Surrogate-model predictions

Compound; Theory; Remark; Ideal work of separation [J/m²]
NdMg₂(111) deposited on Pt(111); estimated r2SCAN+rVV10; -; 4.33
K(110) on PbF2(111) (fluorite structure); estimated r2SCAN+rVV10; this method failed a lab check: a work of adhesion's change between two substrates; 0.59
I4/mmm ZrH2(101) on R-3m RbLaO2(10-14); estimated r2SCAN+rVV10; this method failed a lab check: work of separation; 0.6
I41/amd BaCu2O2(112) on Fm-3m CsF(100); estimated r2SCAN+rVV10; -; 0.46
LaPb₃(100) deposited on TmTl(100); estimated r2SCAN+rVV10; -; 2.06
cubic GeTe(100) deposited on CaCd₂As₂(101̄1); estimated r2SCAN+rVV10; -; 0.58
Sm(0001) deposited on Cu₂CdGeTe₄(001); estimated r2SCAN+rVV10; this method failed a lab check: work of separation; 2.04
I4/mcm Ni2B(101) on Fm-3m YP(100); estimated r2SCAN+rVV10; -; 2.55